Estimated by a model fitted to DFT

According to ML-predicted HSE06, Ba on the Hf sublattice in the first coordination shell of an interstitial K atom in monoclinic HfO2 has a pair binding energy (Ba_Hf(-2) + K_i(+1) → Ba_Hf–K_i(-1)) of 0.78 eV.
At the ML-predicted HSE06 level, a single O interstitial as a nearest neighbour of a single Sn atom replacing C in 4H-SiC shows a binding energy (positive if they attract) (Sn_C(+1) + O_i(0) → Sn_C–O_i(+1)) of 0.78 eV.
At the ML-estimated HSE06 level, Ge on Al's site next to In on Al's site in θ-Al2O3 shows an energy gain upon Ge_Al(+1) + In_Al(0) → Ge_Al–In_Al(+1) of 0.01 eV.
According to ML-estimated HSE06, Sn at a site normally held by Zr with substitutional In on the Zr site as its nearest neighbour in monoclinic ZrO2 [P21/c] has a pair binding energy for a Fermi level at the host's own trapped hole's level of 0.04 eV.